SOCl (P21/c, #14) | ML-r²SCAN+rVV10 | average electron effective mass: 3.0 m_0